Estimated by a model fitted to DFT

Cmc21 MoP2(010) on P63/mmc Tc(10-11) | estimated r2SCAN+rVV10 | separation work: 4.14 J/m²
P-6m2 TaN(11-20) on P63/mmc Zr3Al3C5(0001) | estimated r2SCAN+rVV10 | separation work: 3.26 J/m²